formula, symmetry, theory, shear modulus [GPa]
La₃Mg, P4/mmm, ML-DFT-r2SCAN, 17.1
La₄O₂NSe₂F, C222, ML-DFT-r2SCAN, 35.2